Estimated by a model fitted to DFT

[surrogate r²SCAN+rVV10] Pd(110)/Th₂N₂Te(101) stack (remark: this method failed a lab check: work of separation): work of separation = 2.33 J/m²
[surrogate r²SCAN+rVV10] HfS₂(0001)/SbI₃(0001) stack: work of separation = 0.2 J/m²
[surrogate r²SCAN+rVV10] LaZn(111)/Ni₃N(0001) stack: work of separation = 3.19 J/m²
[surrogate r²SCAN+rVV10] P63/mmc NiAs(10-10) on I4/mcm SrS2(001) (remark: this method failed a lab check: work of separation): work of separation = 1.07 J/m²
[surrogate r²SCAN+rVV10] Nb₂Se₃(101̄)/SrMg(110) stack: work of separation = 1.28 J/m²
[surrogate r²SCAN+rVV10] ThNi₂(101̄1)/ZrSiSe(001) stack: work of separation = 1.35 J/m²
[surrogate r²SCAN+rVV10] Ag(001) coating on rutile-structured OsO₂(101) (remark: this method has passed no lab check, and failed one on pairs that react): work of separation = 1.44 J/m²
[surrogate r²SCAN+rVV10] Pbam Ru5Si3(100) on P4/mmm PdHg(101): work of separation = 2.8 J/m²